Within ML-DD-RSH-CAM, a Sr-on-Ge antisite defect (SrGe) in Sr₅Ge₃O₁₁ (space group P1̄, No. 2) (remark: further charges may be stable) is found to have an acceptor ionization energy (−1/0) of 3.42 eV.